At the ML-r2SCAN level, Pd₄Fe₁₂N₃ in Pmm2 shows a plasma frequency of 2.74 eV. According to ML-r2SCAN, CoCr₂Zn₂TaO₉ in P1̄ has an estimated band gap of 1.52 eV. According to ML-r²SCAN+rVV10, CdTlSc₂Sr₂Se₁₂ in R3m has a plasma frequency of 1.71 eV. According to ML-HSE06, the (100) Hf₃Sr₄O₁₀ surface in I4/mmm (from the bulk band edges) has an ionization potential of 5.38 eV. According to ML-optB86b-vdW, MgNa₂SbI in P4/nmm has an estimated band gap of 1.18 eV. At the ML-r2SCAN level, Al₄Cu₃Rh in P4/mmm shows a shear modulus of 62 GPa. At the ML-r²SCAN+rVV10 with HSE06 band edges level, the cubic KMgF₃(100)/orthorhombic Sr₂Ta₂O₇(010) interface shows a valence offset (film less substrate) of -1.79 eV. According to ML-r2SCAN, the (011̄1) TlSb₆O₁₇ surface in P3̄m1 has a surface energy of 1.00 J/m². At the ML-r²SCAN+rVV10 level, amorphous Si44Y32Ti15B9 oxide (remark: a learned potential made the glass) shows a formation energy of -3.28 eV/atom. According to ML-r²SCAN+rVV10, MnTi₃Sb₂Se₁₂ in P4₁22 has a shear modulus of 20.0 GPa. According to ML-r2SCAN, the gold–tin anti-site defect pair in Sn₅Au₃La₂ in Pm3̄m (charge: 0) has an energy to exchange two nearby atoms of 0.55 eV. At the ML-r²SCAN with HSE06 band edges level, a holmium-for-bismuth substitution (Ho_Bi) in Ba₅GeBi₂ in Pnma (growth conditions giving the lowest defect formation energy) (remark: further charges may be stable) shows a formation energy with Fermi level in mid gap of 2.31 eV. At the ML-HSE06 + spin-orbit coupling level, the In₀.₁₈₇₅Al₀.₄₃₇₅Ga₀.₃₇₅As/ZnS₀.₁₂₅Se₀.₅Te₀.₃₇₅ heterojunction (substrate: GaAs(001)) (remark: this method failed a lab check) shows an electron barrier from the first layer into the second of 0.04 eV. At the ML-r2SCAN level, Pt₂LiTe₃ in P4/mmm shows a bulk modulus of 51.8 GPa. At the ML-r2SCAN level, MnZnCr2O8 in P2/c shows an energy of formation of -1.87 eV per atom. According to ML-r2SCAN, AlPtSr in Pbcm has a shear modulus of 28.3 GPa. At the ML-r²SCAN with HSE06 band edges level, a fluorine-for-oxygen substitution (F_O) in SnHfO₄ in Cmmm (growth conditions giving the lowest defect formation energy) (remark: further charges may be stable) shows a formation energy with Fermi level in mid gap of -0.54 eV. At the ML-r²SCAN+rVV10 level, the (112̄3) Sb₂AsTe surface in R3̄m shows a work function of 4.37 eV. According to ML-r²SCAN+rVV10 with HSE06 band edges, monolayer ZrNCl supported on Pd(110) (remark: this method failed a lab check) has an electron barrier of 0.14 eV. At the ML-r²SCAN+rVV10 level, GdOBr in P4/nmm (at 300 K) shows an isotopically pure lattice thermal conductivity of 6.4 W/(m K). At the ML-r²SCAN with HSE06 band edges level, interstitial beryllium (Beᵢ) in Sc₂Sr₃O₆ in I4/mmm (growth conditions giving the lowest defect formation energy) (remark: further charges may be stable) shows a formation energy with Fermi level in mid gap of -1.13 eV. According to ML-r²SCAN+rVV10 with HSE06 band edges, monolayer WSe2 on CoSi2(110) (remark: this method failed a lab check) has an electron barrier of 0.86 eV. At the ML-HSE06 level, C11H14ClBrO3S in P1 shows an estimated band gap of 5.02 eV. At the ML-r2SCAN level, the gallium–zinc anti-site defect pair in GaZnRh in Pmmm (charge: 0) shows an energy to exchange two nearby atoms of 0.37 eV.